Machine-learning estimates, not calculations

ML-r2SCAN+rVV10 predicts that a TiB₂(0001) (P6/mmm)/InSe(0001) (R3m) junction (remark: this method failed a lab check: work of separation) has a work of separation per unit area of 2.44 J/m².
ML-r2SCAN+rVV10 gives P6/mmm FeSn(10-10) on P-3m1 SrZn2P2(0001) (remark: this method failed a lab check: work of separation) a work of separation per unit area of 1.12 J/m².
ML-r2SCAN+rVV10 predicts that P42/mnm RuO2(100) on P63/mmc Sr(0001) has a work of separation per unit area of 3.81 J/m².
ML-r2SCAN+rVV10 gives P4/nmm BaZrN2(001) on P-4m2 InGaP2(100) [zincblende (110)] a work of separation per unit area of 0.65 J/m².
ML-r2SCAN+rVV10 predicts that an Au(110) (Fm-3m)/ScAlN₂(110) (Pmc2₁) [wurtzite (10-10)] junction (remark: this method failed a lab check: work of separation) has a work of separation per unit area of 1.79 J/m².
ML-r2SCAN+rVV10 predicts that a film of W(110) on C54-structured TiSi₂(010) (remark: this method has passed no lab check, and failed one on pairs that react) has an interface separation energy of 4.41 J/m².
ML-r2SCAN+rVV10 predicts that an YTaO₄(010) (P2/c)/La₃TaO₇(110) (Cmcm) junction has a work of separation per unit area of 1.35 J/m².
ML-r2SCAN+rVV10 predicts that a Mg(0001) (P6₃/mmc)/MgV₂O₆(001) (C2/m) junction (remark: this method failed a lab check: work of separation) has a work of separation per unit area of 1.2 J/m².
ML-r2SCAN+rVV10 gives a V₃Sb(110) (Pm-3n)/NbP(001) (I4₁md) junction a work of separation per unit area of 4.98 J/m².
ML-r2SCAN+rVV10 gives a TiRe(111) (Pm-3m)/Ni₃B(010) (Pnma) junction a work of separation per unit area of 5.6 J/m².
ML-r2SCAN+rVV10 gives P63/mmc C(0001) on Fm-3m Ca(111) a work of separation per unit area of 1.19 J/m².
ML-r2SCAN+rVV10 predicts that a Ta(111) (Im-3m)/Pb₂OClF(010) (Cmme) junction (remark: this method failed a lab check: work of separation) has a work of separation per unit area of 1.04 J/m².